# Surrogate-model predictions for possibly hypothetical materials (not first-principles results)

Within ML-r²SCAN+rVV10 with HSE06 band edges, the Zr (101̄0)/1L-MoSe₂ junction (remark: this method failed a lab check) is found to have an n-type barrier height of 0.84 eV.

Within ML-BEEF-vdW, on RPBE's structures, the W5Si3-type pentavanadium trisilicide (101) surface is found to have a H adsorption energy (BEEF-vdW) of -0.92 eV.

cubic Cr₅Ga₅Co₂Cu₅Rh₃ (No. 216) was studied in ML-DFT (r2SCAN), where its modulus of rigidity (G) equals 60 GPa.

Within ML-DFT (r2SCAN), a neutral cobalt vacancy (V_{Co}) in cubic TiFeCoS (No. 216) (Co-rich conditions) is found to have a formation energy E_f of -0.30 eV.